Surrogate-model predictions

When a film of tetragonal MoSi₂(001) on hexagonal MnSb(101̄1) is calculated with ML-predicted r2SCAN+rVV10, the W_sep is 2.2 J/m².
We ran ML-predicted r2SCAN+rVV10 on a film of rock-salt HgPo(110) on cubic SrTiO₃(110) (remark: this method failed a lab check: work of separation) and found that its W_sep is 0.46 J/m².
When the K(110)/NiSi₂(110) (fluorite type) interface is calculated with ML-predicted r2SCAN+rVV10 (remark: this method has passed no lab check, and failed one on pairs that react), the W_sep is 1.15 J/m².
We ran ML-predicted r2SCAN+rVV10 on a film of cubic Li₂S(110) on hexagonal BN(0001) and found that its W_sep is 0.23 J/m².
We ran ML-predicted r2SCAN+rVV10 on I4/mmm ZrH2(101) on F-43m BeSe(100) (remark: this method failed a lab check: work of separation) and found that its W_sep is 1.03 J/m².
We ran ML-predicted r2SCAN+rVV10 on a film of cubic MgPd(110) on orthorhombic BaZnOS(110) (remark: this method failed a lab check: work of separation) and found that its W_sep is 1.51 J/m².
When Fd-3m ScNi2(110) on Pm-3m TiRe(100) is calculated with ML-predicted r2SCAN+rVV10, the W_sep is 4.97 J/m².
When a film of FeB-type ZrGe(001) on fcc Ag(100) is calculated with ML-predicted r2SCAN+rVV10, the W_sep is 1.86 J/m².
We ran ML-predicted r2SCAN+rVV10 on a film of hexagonal Be(101̄0) on tetragonal TeO₂(101) (remark: this method failed a lab check: work of separation) and found that its W_sep is 1.66 J/m².
When a film of hexagonal Cr₂AlC(0001) on orthorhombic Ni₂Ge(100) is calculated with ML-predicted r2SCAN+rVV10, the W_sep is 4.14 J/m².
When a film of Pu2C3-type Y₂C₃(100) on cubic Rb₂Se(110) is calculated with ML-predicted r2SCAN+rVV10 (remark: this method failed a lab check: work of separation), the W_sep is 0.71 J/m².
We ran ML-predicted r2SCAN+rVV10 on a film of tetragonal Ta₂Se(001) on C15 MgCu₂(111) and found that its W_sep is 0.98 J/m².
When P6/mmm ScB2(10-11) on P63/mmc V2AlC(0001) is calculated with ML-predicted r2SCAN+rVV10, the W_sep is 4.14 J/m².
When a film of rhombohedral BaTiO₃(112̄0) on cubic KZnF₃(110) is calculated with ML-predicted r2SCAN+rVV10, the W_sep is 2.2 J/m².
We ran ML-predicted r2SCAN+rVV10 on the Ce(111)/Zr-terminated SrZrO₃(101) (orthorhombic perovskite type) interface (remark: this method failed a lab check: a work of adhesion's change between two substrates) and found that its W_sep is 1.75 J/m².
We ran ML-predicted r2SCAN+rVV10 on a film of tetragonal ZnF₂(110) on cubic BAs(110) and found that its W_sep is 0.65 J/m².